At the ML-DFT-r2SCAN level, In₂UN₄ in Fd3̄m shows a formation energy of -0.52 eV/atom.
At the ML-r2SCAN+rVV10 level, Pd(110)/ZrS₃ monolayer shows a unrelaxed work of separation of 2.25 J/m².
At the ML-r2SCAN with HSE06 band edges level, Nb on Hf's site in HfThTe2W2O16 in Pnma (in the growth that favours it most) (remark: further charges may be stable) shows a formation energy with Fermi level in mid gap of 1.11 eV.
At the ML-DFT-r2SCAN level, ordered Ga₀.₅Sc₀.₅N in P4/mmm shows a mean linear thermal expansion at 300 K of 11.7 ppm/K.
According to ML-DFT-r2SCAN, K₃Ir₂ in P4₂/mnm has a plasma energy in r2SCAN of 2.38 eV.
According to ML-HSE06 + SOC, the Al₀.₈₇₅Ga₀.₁₂₅As₀.₁₈₇₅P₀.₆₈₇₅Sb₀.₁₂₅/Al₀.₆₈₇₅Ga₀.₃₁₂₅As₀.₀₆₂₅P₀.₉₃₇₅ heterojunction on a (001) GaAs substrate (remark: this method failed a lab check) has a hole barrier from the first layer into the second of 0.21 eV.
At the ML-DFT-r2SCAN level, HfSn₁₅S₃₂(0001) in R3̄m shows an ionization energy of 6.72 eV.
According to ML-HSE06 + SOC, In0.625Al0.1875Ga0.1875As/In0.75Ga0.25P on InP(001) (remark: this method failed a lab check) has an electron barrier from the first layer into the second of 0.22 eV.
At the ML-r2SCAN+rVV10 level, glassy GeO₂–ZrO₂–TiO₂–Ta₂O₅ (62.6 mol% GeO₂, 20.5 mol% ZrO₂, 14.4 mol% TiO₂, 2.6 mol% Ta₂O₅) (remark: a learned potential made the glass) shows a density of 4.35 g/cm³.
At the ML-r2SCAN+rVV10 level, K12MgCdCl16 in Fm-3m shows a mean electron effective mass of 0.57 m_e.
According to ML-DFT-r2SCAN, amorphous Ta52Y23La13Ga12 oxide (remark: a learned potential made the glass) has a predicted gap with tail states of 3.90 eV.
According to ML-r2SCAN+rVV10 with HSE06 band edges, R-3m RbLuSe2(0001) on C2/c BiVO4(010) has a valence offset (film less substrate) of 2.87 eV.
According to ML-DFT-r2SCAN, In and Zn on each other's sites in YZnIn in P63/mmc (charge: 0) has an energy to exchange two nearby atoms of 0.33 eV.
At the ML-DFT-r2SCAN level, the interface between WIr and Ga₂AsP(001) shows an interface energy of 1.23 J/m².
According to ML-r2SCAN+rVV10 with HSE06 band edges, Beᵢ in HgBe₃Se₄ in Pmn2₁ (remark: further charges may be stable) has a transition level above valence band (+1/0) of 1.89 eV.
At the ML-r2SCAN+rVV10 level, the Bi–Se antisite pair in Bi₂Se₂O in R3̄m (charge: 0) shows an energy to exchange two nearby atoms of 2.50 eV.